* Zn3Na4P3O12Cl (R3c): ML-HSE06 predicted energy gap 5.83 eV
* AlFe9SnH6C (P-6m2): ML-HSE06 predicted energy gap 0.00 eV
* ZrVSb3O12 (R-3): ML-HSE06 predicted energy gap 3.30 eV
* FeK4Te3 (R-3): ML-HSE06 predicted energy gap 2.46 eV
* Ag2Te2Se5 (Ima2): ML-HSE06 predicted energy gap 0.43 eV
* Hg8Sr8SeS15 (P1): ML-GW (G₀W₀@HSE06) predicted energy gap 3.46 eV
* VMgLa2O6 (P21/c): ML-HSE06 predicted energy gap 2.73 eV
* MoPbGe2O7 (C2): ML-HSE06 predicted energy gap 2.04 eV
* Mg3CrN4 (Pmn21): ML-G0W0 with spin-orbit coupling predicted energy gap 3.36 eV
* OsTiSr2O6 (I-4m2): ML-HSE06 predicted energy gap 0.09 eV
* SnZn4O5 (Pmn21): ML-HSE06 predicted energy gap 2.35 eV
* AlCoTb3S7 (P21212): ML-HSE06 (remark: 4f levels left out) predicted energy gap 2.34 eV
* N15H10ClFO2Ge (P-1): ML-HSE06 predicted energy gap 3.60 eV
* W3FeLuO12 (C2/c): ML-HSE06 predicted energy gap 4.17 eV
* B4O3N2 (Fmm2): ML-HSE06 predicted energy gap 5.98 eV
* LuNbO3 (Pnma): ML-HSE06 predicted energy gap 1.57 eV